{"formula": "Lu5Zn3", "sg": "P63/mcm", "xc": "ML-r2SCAN", "energy of the lowest-lying plasmon [eV]": 13}
{"formula": "tetragonal Hf₂SbN", "sg": "P4/mmm", "xc": "ML-r2SCAN", "plasmonic FOM (−Re ε/Im ε) at 633 nm": 0.1}